Task: estimate the ML-r²SCAN result for trigonal Hf10Nb2GaC10 (space group #164).
Answer: C33 394 GPa

Task: estimate the ML-r²SCAN result for monoclinic Ti2Cr4Ge3C3 (space group #15).
Answer: C33 288 GPa

Task: estimate the ML-r²SCAN result for monoclinic PrZr4Rh (space group #12).
Answer: C33 128 GPa

Q: What does ML-r²SCAN give for triclinic La3Mg16Pd9Au4 (space group #1)?
A: The C33 is 111 GPa.